# Estimates from a network trained on simulations for possibly hypothetical materials (not simulated directly)

With ML-r²SCAN, we obtain for ZnIn2 (space group I41/amd, tetragonal) an unscreened Drude plasma energy of 8.77 eV.

With ML-r2SCAN+rVV10, against HSE06's band edges, we obtain for a F-for-S substitution in Ag2S3 (space group Fdd2, orthorhombic) a trap depth of the deepest defect level, relative to the nearest band edge of 0.447 eV.

With ML-r2SCAN with HSE06 band edges, we obtain for antisite C on the H sublattice in PH6C9N (space group Pna21, orthorhombic) (in the growth that favours it most) (remark: further charges may be stable) a formation energy (charge +2, Fermi level at VBM) of 1.22 eV.

With ML-r²SCAN, we obtain for Sr2In4Si3Ni2Ir (space group P42/mmc, tetragonal) a Pugh's ductility index (B/G) of 1.88.

Calculations on In2AgHg16 (space group P-3m1) with ML-r²SCAN yield a 550 nm reflectance of 70.3 %.

With ML-r2SCAN+SOC, we obtain for Na2Ge19H18S18 (space group P21/c, monoclinic) a conduction band spin-splitting energy of 0.0 meV.

With ML-r²SCAN, we obtain for Zr3MnIr2 (space group P4/mmm, tetragonal) a maximum plasma energy ħω_p of 4.97 eV.

Calculations on InTi4N6 (space group P-43m, cubic) with ML-r²SCAN yield an atomization energy per atom with SOC of 5.83 eV per atom.

With ML-r²SCAN, we obtain for La2Ir2Mg (space group C2/c, monoclinic) a reflectivity at the dip of 46.9 %.

Calculations on Cu3HfSe3 (space group R-3, rhombohedral) with ML-r2SCAN+rVV10 yield a maximum local magnetic moment of 0.205 μB.

Calculations on Sr3ZnSn4F16 (space group P4/nmm, tetragonal) with ML-r2SCAN+rVV10 yield a specific isochoric heat capacity cv at T = 298 K of 0.482 J/(g K).

Calculations on a neutral vacancy on the Ca sublattice in Ca8ZrTi7O24 (space group I4mm, tetragonal) (Ca-rich) with ML-r²SCAN yield a total moment difference (final − initial) of 0.00 μB.

With ML-r²SCAN, we obtain for Sr2Ca5MgZn3Cu18 (space group P-6m2, hexagonal) an imaginary part of the dielectric constant due to interband transitions at 3 eV of 6.40.

Calculations on LiPd2Be13B2 (space group Amm2) with ML-r²SCAN yield a single-crystal elastic constant C44 of 126.9 GPa.

With ML-r²SCAN, we obtain for VAu4Ir (space group F-43m, cubic) a Re εr at 633 nm wavelength of -3.4.

With ML-r2SCAN+rVV10 and r2SCAN, we obtain for Ca6SbP3 (space group P21/m) a hole–LO-phonon Fröhlich coupling αh of 1.47.